Surrogate-model predictions

crystal	method	remark	work of separation [J/m²]
cubic BaF2(111)/hexagonal AgCoO2(0001) interface	surrogate r²SCAN+rVV10	-	0.46
rhombohedral RbLuSe2(0001)/cubic AlAs(111)B interface	surrogate r²SCAN+rVV10	-	0.61
orthorhombic SrRuO3(010)/orthorhombic Au2O3(010) interface	surrogate r²SCAN+rVV10	this method failed a lab check: work of separation	1.88
cubic NiAl(110)/cubic YPt3(111) interface	surrogate r²SCAN+rVV10	-	3.39
orthorhombic Hf3AlN(001)/hexagonal Zr(10-11) interface	surrogate r²SCAN+rVV10	-	4.12
rhombohedral Ti5Al2C3(0001)/trigonal BaMg2Bi2(0001) interface	surrogate r²SCAN+rVV10	this method failed a lab check: work of separation	2.12
Cmcm CsCuO(100) on I-42d SiO2(001)	surrogate r²SCAN+rVV10	-	2.41
Au(001) on V-ended SrVO3(001) (cubic perovskite structure)	surrogate r²SCAN+rVV10	this method has passed no lab check, and failed one on pairs that react	1.03